{"formula": "hexagonal LaCu2(0001)/trigonal TiSe2(0001) interface", "xc": "ML-r2SCAN+rVV10", "remark": "this method failed a lab check", "ideal work of separation [J/m2]": 2.0}